ML estimates for known or invented materials (not calculations):

compound & method & remark & mass density [g/cm3] \\
\hline
non-crystalline Te$_{0.55}$Si$_{0.24}$Se$_{0.21}$ & ML-r²SCAN+rVV10 & a learned potential made the glass & 4.4 \\
non-crystalline Te$_{0.37}$S$_{0.3}$Ge$_{0.26}$Sb$_{0.07}$ & ML-r²SCAN+rVV10 & a learned potential made the glass & 4.5 \\
non-crystalline Ga$_{0.66}$Zn$_{0.21}$Si$_{0.13}$O$_x$ & ML-r²SCAN+rVV10 & a learned potential made the glass & 4.8 \\
non-crystalline K$_{0.65}$Sn$_{0.35}$O$_x$ & ML-r²SCAN+rVV10 & a learned potential made the glass & 4.2 \\
non-crystalline Se$_{0.51}$Sr$_{0.33}$Si$_{0.16}$ & ML-r²SCAN+rVV10 & a learned potential made the glass & 4.2 \\
non-crystalline Ta$_{0.42}$Ge$_{0.38}$Al$_{0.2}$O$_x$ & ML-r²SCAN+rVV10 & a learned potential made the glass & 5.5 \\
non-crystalline Sr$_{0.64}$Sn$_{0.13}$S$_{0.12}$Te$_{0.11}$ & ML-r²SCAN+rVV10 & a learned potential made the glass & 4.0 \\
non-crystalline Ti$_{0.9}$Al$_{0.1}$O$_x$ & ML-r²SCAN+rVV10 & a learned potential made the glass & 3.9 \\
non-crystalline Te$_{0.43}$Nb$_{0.42}$Si$_{0.15}$O$_x$ & ML-r²SCAN+rVV10 & a learned potential made the glass & 4.6 \\
amorphous Si80Y15Ba5 oxide & ML-r²SCAN+rVV10 & a learned potential made the glass & 2.9 \\
non-crystalline Ge$_{0.57}$Zr$_{0.15}$Hf$_{0.15}$Y$_{0.13}$O$_x$ & ML-r²SCAN+rVV10 & a learned potential made the glass & 5.3 \\
amorphous In15Se85 & ML-r²SCAN+rVV10 & a learned potential made the glass & 4.7 \\